Neural-network predictions (not first-principles results).

W with Os in solid solution (550 K)
functional: ML-DFT (r2SCAN)
free energy change per solute atom on segregation from the bulk to grain boundaries: -1.2 eV

Na2PtF6 (R-3)
functional: ML-r²SCAN+rVV10
hole effective mass mp*: 10 m0

La2In2NiMoPd15 (P-3m1)
functional: ML-DFT (r2SCAN)
bulk elastic modulus: 147 GPa

Pt2Te3(0001) (R-3m)/Er2O2Se(01-11) (P-3m1)
functional: ML-r²SCAN+rVV10 with HSE06 band edges
remark: this method failed a lab check; 4f levels left out
φBn: 2.3 eV

Zn7TaSi4O17F (Pc), Zn vacancy (VZn), in the growth that favours it most
functional: ML-r²SCAN with HSE06 band edges
remark: further charges may be stable
formation energy ΔEf with the Fermi level at the center of the bandgap: 2.6 eV

Rb2MgSnS4 (I-4), (100) surface
functional: ML-DFT (r2SCAN)
surface energy per unit area: 0.4 J/m²

K0.5Ag0.5NbO3/SrGeO3 on NaTaO3(001)
functional: an ML model of a dielectric-dependent hybrid + spin-orbit coupling
remark: this method failed a lab check
valence band offset ΔEv (positive if lower in SrGeO3): 0.5 eV

ZrSi in contact with InAlAs2(001)
functional: ML-DFT (r2SCAN)
energy per unit interface area: 0.6 J/m²

amorphous La36Sc33Si22Ta9 oxide
functional: ML-DFT (r2SCAN)
remark: a learned potential made the glass
per-atom formation energy: -3.5 eV/atom

Li4Mg4Zr3Pt4PbO22 (C2/m), (001) surface
functional: ML-DFT (r2SCAN)
surface energy per unit area: 0.9 J/m²

BaSb2O6(11-20) (P-31m)/CdS(100) (F-43m)
functional: ML-r²SCAN+rVV10 with HSE06 band edges
valence band offset ΔEv (positive if lower in CdS): -2.1 eV

In0.0625Al0.875Ga0.0625Sb/Al0.4375Ga0.5625Sb on InAs(001)
functional: ML-HSE06 + spin-orbit coupling
remark: this method failed a lab check
valence band offset ΔEv (positive if lower in Al0.4375Ga0.5625Sb): -0.2 eV

a-(SiO2)0.947(Sc2O3)0.053
functional: an ML model of a learned potential
density ρ: 2.3 g/cm^3

BSeF (Pm)
functional: ML-r²SCAN+rVV10
bulk elastic modulus: 27 GPa

P6/mmm NbAu2(10-10) on F-43m SiC(110)
functional: ML-r²SCAN+rVV10 with HSE06 band edges
remark: this method failed a lab check
φBn: 0.6 eV

LuRhO3 perovskite, (112)-oriented surface
functional: ML-r²SCAN+U+rVV10
ionisation energy: 5.4 eV

TiFe2 in contact with GaSb(100)
functional: ML-r²SCAN with HSE06 band edges
remark: this method failed a lab check
φBn: 0.4 eV

Pd5In3 in contact with InGaAs2(110)
functional: ML-r²SCAN with HSE06 band edges
remark: this method failed a lab check
φBn: 0.0 eV

Sn (Fd-3m), dilute limit of Cu doping
functional: ML-DFT (r2SCAN)
heat of solution with respect to the pure elemental solute: 1.3 eV

Na2SrNb2O7 (P4mm)
functional: ML-DFT (r2SCAN)
average electron effective mass: 0.5 m0

Mn5Al7Fe4Tc (P-3m1)
functional: ML-DFT (r2SCAN)
enthalpy of formation: -0.2 eV/atom

BL Pd5AlI2
functional: ML-r²SCAN+rVV10
remark: this method failed a lab check
interfacial work of separation: 0.39 J/m²

K2PbCl8 (C2/m)
functional: ML-hybrid DFT (HSE06)
estimated bandgap: 2.7 eV

GaAs/In0.1875Ga0.8125P0.8125Sb0.1875 heterostructure, coherently strained to (001)-oriented AlAs
functional: ML-HSE06 + spin-orbit coupling
remark: this method failed a lab check
valence band offset ΔEv (positive if lower in In0.1875Ga0.8125P0.8125Sb0.1875): 0.1 eV

a-(Bi2O3)0.22(TiO2)0.366(TeO2)0.256(SnO2)0.159
functional: ML-r²SCAN with HSE06's shift
remark: a learned potential made the glass; this method failed a lab check
estimated Tauc gap energy ET: 3.6 eV

Si2InAs (I-42d), As vacancy hopping, path: the easiest
functional: ML-HSE06 on a learned potential's paths
diffusion energy barrier: 1.9 eV

Hf4CO3 (Pmm2)
functional: ML-DFT (r2SCAN)
G: 130 GPa

HfO2 with a crystalline HfMoC2 metal gate
functional: ML-DFT (r2SCAN)
remark: a learned potential made the glass; this method failed a lab check
effective metal work function: 4.1 eV

NaNiCl3 (Pm-3m)
functional: ML-r²SCAN+U
remark: without LO-TO splitting
highest optical phonon frequency at Γ: 277 cm-1

F-43m CdTe(110) on Fm-3m CaS(100)
functional: ML-r²SCAN+rVV10 with HSE06 band edges
valence band offset ΔEv (positive if lower in CaS): 0.8 eV

ZrO2 with a W3Ru metal gate
functional: ML-DFT (r2SCAN)
remark: a learned potential made the glass
unrelaxed work of separation: 3.0 J/m²

KCe2Pu2TlS12 (P-3m1)
functional: ML-r²SCAN+rVV10
remark: without LO-TO splitting
highest optical phonon frequency at Γ: 440 cm-1